Calculated results with some random noise added

Compound & Symmetry & Case & Functional & Remark & Result \\
\hline
wurtzite GaN & - & first-neighbour pair formed by substitutional O on the N site and Sn substituting for Ga & approximate HSE06 & - & binding energy, neutral complex from neutral partners 0.61 eV \\
bixbyite Sc2O3 & - & O vacancy and a single O vacancy on neighbouring sites & approximate HSE06 & - & transition level above valence band (+2/+1) 3.96 eV \\
wurtzite BeO & P63mc & oxygen vacancy paired with the oxygen vacancy & approximate HSE06 & v_O–v_O(+4) may not be converged & charge-conserving binding energy for v_O(+2) + v_O(+2) → v_O–v_O(+4) -1.56 eV \\
HfO2 & Pca21 & substitutional Al on the Hf sublattice next to Sr in place of one Hf atom & approximate HSE06 & the host may rearrange around Al_Hf–Sr_Hf(0) & association energy for Al_Hf(0) + Sr_Hf(0) → Al_Hf–Sr_Hf(0) 1.19 eV \\
AlAs & F-43m & Zn migration by the vacancy mechanism, zinc-blende, on Al's site, paired with a vacancy of Al, charge -4 & approximate HSE06 & The guest and the vacancy have formal charges of one sign, so they may repel, and be kept together only by the definition & migration barrier (in all three dimensions) 1.54 eV \\
alpha-Al2O3 & - & nearest-neighbor pair of gallium in place of one aluminum atom and a C_O substitution & approximate HSE06 & - & pair binding energy at total charge 0 0.55 eV \\
monoclinic Ga2O3 & - & substitutional N on the O sublattice next to Si replacing a Ga atom & approximate HSE06 & - & binding energy (positive if they attract) (between neutral defects) 2.25 eV \\
2H-MoS2 & P63/mmc & vacancy of Mo next to a vacancy of S & approximate HSE06 & v_Mo–v_S(-3) may not be converged & transition level below conduction band (-2/-3) 0.1 eV \\
zinc-blende BAs & - & As_B-As_B complex & approximate HSE06 & - & binding energy when E_F lies at the conduction band's bottom 0.67 eV \\
silicon & - & silicon vacancy & approximate HSE06 & - & transition level above valence band (+1/0) -0.24 eV \\
wurtzite ZnO & - & Mo atom at an interstitial site carrying total charge +3, unpaired electrons: 3 & approximate r2SCAN & In r2SCAN a form with the displaced host atom further from the guest, or the host further rearranged, lies up to 0.2 eV below the lowest compact form & activation energy for migration (within the (0 0 1) plane) 1.13 eV \\
α-quartz GeO2 & - & Ge vacancy beside a Si_Ge substitution & approximate HSE06 & the host may rearrange around Si_Ge–v_Ge(-2); Si_Ge–v_Ge can rearrange into a lower defect; v_Ge can rearrange into a lower defect & energy released by the reaction Si_Ge(0) + v_Ge(-2) → Si_Ge–v_Ge(-2) -0.56 eV \\
germanium & - & extra H atom between lattice sites directly beside B at a site normally held by Ge & approximate HSE06 & - & binding energy when E_F lies at mid-gap 0.93 eV \\
CoSi2 & Fm-3m & Co-site Zn with an adjacent Co vacancy, fluorite-type & approximate r2SCAN & - & migration barrier (in all three dimensions) 3.2 eV \\
ZnSe & F-43m & F migration by the interstitial mechanism, zinc-blende, charge -1 & approximate r2SCAN & - & diffusion barrier (in all three dimensions) 0.77 eV \\
4H-SiC & P63mc & B on Si's site next to interstitial C & approximate HSE06 & - & +1/0 level relative to the VBM 1.67 eV \\
bulk hexagonal BN & - & Al_B-B_N complex & approximate HSE06 & - & binding energy associated with Al_B(0) + B_N(0) → Al_B–B_N(0) 0.8 eV \\
rutile (TiO2) & - & H interstitial with the O monovacancy as its nearest neighbour & approximate HSE06 & sensitive to the host's soft mode; the atom fills the vacancy & binding energy for E_F pinned at the host's own trapped electron's level 1.11 eV \\
crystalline InGaZnO4, with Ga and Zn ordered in rows & - & Zn_Ga substitutional defect next to Si on the Ga sublattice & approximate HSE06 & - & pair binding energy for a Fermi level at the conduction band's bottom 0.5 eV \\
bixbyite In2O3 & - & N_O-F_i complex & approximate HSE06 & N_O–F_i(+4) can rearrange into a lower defect; N_O–F_i(+4) may not be converged; N_O–F_i can rearrange into a lower defect; F_i can rearrange into a lower defect & association energy for N_O(+4) + F_i(0) → N_O–F_i(+4) 0.47 eV \\
hafnon (HfSiO4) & - & O vacancy and the Si_Hf substitutional defect side by side & approximate HSE06 & - & -1/-2 level, VBM-referenced 5.42 eV \\
wurtzite AlN & - & V_N vacancy & approximate HSE06 & - & -1/-2 level relative to the VBM 5.53 eV \\
zinc-blende GaAs & - & first-neighbour pair formed by one Zn atom in place of a host Ga atom and Zn occupying one Ga site & approximate HSE06 & - & binding energy when E_F lies at the conduction band's bottom -0.26 eV \\
monoclinic ZrO2 & - & N replacing an O atom next to Ti in place of one Zr atom & approximate HSE06 & - & binding energy, neutral complex from neutral partners 0.01 eV \\
Rh & - & Rh-site Pd with an adjacent Rh vacancy, fcc & approximate r2SCAN & - & migration barrier (in all three dimensions) 2.01 eV \\
Hf0.5Zr0.5O2 in hafnia's polar orthorhombic form, with Hf and Zr in alternate (001) planes & - & F_O-O_i complex & approximate HSE06 & the host may rearrange around F_O–O_i(+1) & energy released by the reaction F_O(+1) + O_i(0) → F_O–O_i(+1) 0.01 eV \\
β-Si3N4 & - & Hf substituting for Si immediately neighbouring O at an interstitial site & approximate HSE06 & the host may rearrange around O_i(-2) & binding energy of the -2 complex 1.29 eV \\
α-quartz SiO2 & P3221 & S on O's site next to interstitial H & approximate HSE06 & - & fixed-charge binding energy for S_O(0) + H_i(+1) → S_O–H_i(+1) 0.31 eV \\
Si2N2O & Cmc21 & empty N lattice site directly beside the O_N substitutional defect & approximate HSE06 & O_N–v_N(+4) can rearrange into a lower defect; O_N–v_N(+4) may not be converged; at or just beyond a band edge in HSE06 & thermodynamic +4/+2 level above the valence band 0.35 eV \\
zinc-blende InP & - & zinc at an indium site paired with a zinc atom occupying an indium site & approximate HSE06 & - & equilibrium binding energy at the conduction band's bottom -0.25 eV \\
SiGe, ordered as zinc blende (the real alloy is random) & - & vacancy on the Ge sublattice paired with one Sn atom in place of a host Ge atom at nearest-neighbour distance & approximate HSE06 & Sn_Ge–v_Ge(-2) can rearrange into a lower defect; Sn_Ge(0) can rearrange into a lower defect; v_Ge(-2) can rearrange into a lower defect & energy released by the reaction Sn_Ge(0) + v_Ge(-2) → Sn_Ge–v_Ge(-2) 0.05 eV \\